Surrogate-model predictions

1. α-V3S(110)/C15 YPt2(111) stack: estimated r2SCAN+rVV10 work of interfacial separation 3.1 J/m2
2. fluorite-type NiSi2(111)/anti-ThCr2Si2-type Gd2BiO2(001) stack: estimated r2SCAN+rVV10 work of interfacial separation 2.4 J/m2